# Values estimated by a neural network for materials that may not exist (not calculations)

We ran ML-r²SCAN+rVV10 with HSE06 band edges on monolayer MoTe2 on NiTe2 (remark: this method failed a lab check) and found that its electron barrier is 0.7 eV.
We ran ML-r²SCAN+rVV10 with HSE06 band edges on monolayer platinum ditelluride on a niobium nitride (100) electrode (remark: this method failed a lab check) and found that its electron barrier is 0.6 eV.
When monolayer h-BN on a niobium(100) electrode is calculated with ML-r²SCAN+rVV10 with HSE06 band edges (remark: this method failed a lab check), the electron barrier is 1.6 eV.
We ran ML-r²SCAN+rVV10 with HSE06 band edges on monolayer PtTe2 on Cu3Au(111) (remark: this method failed a lab check) and found that its electron barrier is 0.8 eV.
We ran ML-r²SCAN+rVV10 with HSE06 band edges on monolayer arsenene on a tantalum(110) electrode (remark: this method failed a lab check) and found that its electron barrier is 1.0 eV.
When monolayer MoSSe (S side down) on a ruthenium(0001) electrode is calculated with ML-r²SCAN+rVV10 with HSE06 band edges (remark: this method failed a lab check), the electron barrier is 0.6 eV.
When monolayer GeS on Au(111) is calculated with ML-r²SCAN+rVV10 with HSE06 band edges (remark: this method failed a lab check), the electron barrier is 1.3 eV.
When monolayer bismuth oxychloride on a tin(100) electrode is calculated with ML-r²SCAN+rVV10 with HSE06 band edges (remark: this method failed a lab check), the electron barrier is -0.2 eV.